Estimates for ideal, clean interfaces

Formula, Theory, Remark, Interfacial work of separation [J m-2]
PtCoO2 (0001) deposited on InTe (110), ML-estimated r2SCAN+rVV10, -, 3.17
P63/mmc PtSb(10-10) on Pm-3m Ti3AlC(100), ML-estimated r2SCAN+rVV10, -, 2.44
Pm-3m CsAu(110) on F-43m ZrCoBi(110), ML-estimated r2SCAN+rVV10, -, 1.3
film of TiAl (101) on TiB (210) (FeB structure), ML-estimated r2SCAN+rVV10, "this method has passed no lab check, and failed one on pairs that react", 4.02
film of Pt (111) on MoN (0001) (δ-MoN structure), ML-estimated r2SCAN+rVV10, "this method has passed no lab check, and failed one on pairs that react", 2.84
film of Ga (010) on Sn-terminated Zr2SnC (0001) (211 MAX structure), ML-estimated r2SCAN+rVV10, "this method has passed no lab check, and failed one on pairs that react", 1.85
PdHg (101) deposited on NbTe2 (20-1), ML-estimated r2SCAN+rVV10, -, 0.97
Pm-3m LaMg(110) on Ibam Ti6Ge5(011), ML-estimated r2SCAN+rVV10, -, 2.12
Pm-3m TmTl(110) on R-3m NaLuS2(10-14), ML-estimated r2SCAN+rVV10, this method failed a lab check: work of separation, 1.09
Ba2SnO4 (001) deposited on Mg3Nb6O11 (10-10), ML-estimated r2SCAN+rVV10, -, 1.16
PdAs2 (100) deposited on LaAsTe (101), ML-estimated r2SCAN+rVV10, this method failed a lab check: work of separation, 0.83
hexagonal La (0001) deposited on RbNdSe2 (0001), ML-estimated r2SCAN+rVV10, this method failed a lab check: work of separation, 0.34
R-3c LaCuO3(01-12) on Fm-3m Co(110), ML-estimated r2SCAN+rVV10, -, 3.85
Au (110) deposited on ZrRh3 (110), ML-estimated r2SCAN+rVV10, -, 4.24
Hf5Ge3 (0001) deposited on GaAs (111)B, ML-estimated r2SCAN+rVV10, this method failed a lab check: work of separation, 2.81
Nb (100) deposited on Au (110), ML-estimated r2SCAN+rVV10, -, 4.18
Pd20Te7 (11-20) deposited on FePt (100), ML-estimated r2SCAN+rVV10, -, 3.22
Pnma SrRuO3(010) on Fm-3m ScSb(100), ML-estimated r2SCAN+rVV10, -, 3.18
Pt3Si (110) deposited on rhombohedral MoS2 (0001), ML-estimated r2SCAN+rVV10, this method failed a lab check: work of separation, 1.3
I4/mcm Ir3Si(101) on Pm-3m HoMg(100), ML-estimated r2SCAN+rVV10, -, 4.27
film of Ir (001) on Ta2C (01−12) (anti-CdI2 structure), ML-estimated r2SCAN+rVV10, "this method has passed no lab check, and failed one on pairs that react", 5.51
Im-3m Mo(110) on R-3c TeO3(01-12), ML-estimated r2SCAN+rVV10, this method failed a lab check: work of separation, 6.79
NbC (100) deposited on Mg2Sn (111), ML-estimated r2SCAN+rVV10, this method failed a lab check: work of separation, 0.99
Ni3B (010) deposited on Ge4As2Te7 (0001), ML-estimated r2SCAN+rVV10, this method failed a lab check: work of separation, 2.55